Calculated results with some random noise added

crystal  symmetry  system  theory  remark  result
zinc-blende GaAs  -  Zn replacing a Ga atom paired with a Ga vacancy  approximate HSE06  Zn_Ga–v_Ga can rearrange into a lower defect  transition level above valence band (-2/-3) 0.4 eV
α-quartz SiO2  -  empty O lattice site and the C_O substitutional defect side by side  approximate HSE06  C_O–v_O(-1) has rearranged away from the named sites; C_O–v_O(-2) has rearranged away from the named sites  (-1/-2) level measured from the valence band maximum 6.3 eV
hexagonal GaN  -  P atom occupying a N site beside Cd at a Ga site  approximate HSE06  Cd_Ga–P_N(+4) can rearrange into a lower defect; Cd_Ga–P_N(+4) may not be converged; Cd_Ga–P_N can rearrange into a lower defect  thermodynamic charge transition level (+4/0) from the valence band 0.55 eV
cubic diamond (C)  -  Ge_C-N_C pair  approximate HSE06  -  0/-1 charge-state transition energy above the VBM 4.42 eV
rhombohedral LaAlO3  R-3c  nearest-neighbor pair of a vacancy on the La site and Hf on the Al site  approximate HSE06  the host may rearrange around Hf_Al–v_La(0)  ε(0/-1) − E_V 0.14 eV
orthorhombic Si2N2O  -  Al_Si substitution  approximate HSE06  -  transition level above valence band (+1/0) 0.2 eV
monoclinic ZrO2  -  1NN complex of Al on the Zr sublattice with an interstitial F atom  approximate HSE06  Al_Zr–F_i(0) can rearrange into a lower defect; Al_Zr–F_i can rearrange into a lower defect  ε(0/-2) referenced to the valence band edge 2.42 eV
α-Al2O3  -  complex of Ge in place of one Al atom and an O interstitial  approximate HSE06  -  ε(+2/+1) − E_V 0.88 eV